Surrogate-model predictions for possibly hypothetical materials (not simulated directly):

Compound  Space group  Theory  Largest energy harvesting figure of merit e_31,f²/ε [GPa]
Ag2Al2SSe3  C2, #5  ML-r²SCAN+rVV10 and r²SCAN  1.93